Estimates from a network trained on simulations (not first-principles results).

LuPt2Te2 (P4/nmm); ML-r2SCAN meta-GGA; imaginary part of the dielectric function at 633 nm 14.3
hafnium rhodium silicide (Hf₂RhSi₂) (P4/mbm, No. 127); ML-r2SCAN meta-GGA; imaginary part of the dielectric function at 633 nm 19.8
intermetallic Mg₅Ru₄Ga (P4/mmm, No. 123); ML-r2SCAN meta-GGA; imaginary part of the dielectric function at 633 nm 10.6
intermetallic Zn₂CoAl₃ (P6₃/mmc, No. 194); ML-r2SCAN meta-GGA; imaginary part of the dielectric function at 633 nm 35.6
cesium indium iodide (Cs₃In₂I₇) (I4/mmm, No. 139); ML-r²SCAN+rVV10; imaginary part of the dielectric function at 633 nm 0.7
Ca2Mg3Al12Pd2 (I4mm); ML-r2SCAN meta-GGA; imaginary part of the dielectric function at 633 nm 30.7
Ca₉Co₂Bi₄Au₆C₃ (P3̄1c, No. 163); ML-r2SCAN meta-GGA; imaginary part of the dielectric function at 633 nm 14.6
intermetallic WNi₁₂Y₃ (P4/mmm, No. 123); ML-r2SCAN meta-GGA; imaginary part of the dielectric function at 633 nm 32.9
BaHfSn2 (P21/m); ML-r2SCAN meta-GGA; imaginary part of the dielectric function at 633 nm 14.9
RuRhVGe (F-43m); ML-r2SCAN meta-GGA; imaginary part of the dielectric function at 633 nm 29.7
Co3Ni2IrPd12 (Cmmm); ML-r2SCAN meta-GGA; imaginary part of the dielectric function at 633 nm 23.3
intermetallic BaNi₂Al₃ (Cmcm, No. 63); ML-r2SCAN meta-GGA; imaginary part of the dielectric function at 633 nm 15.6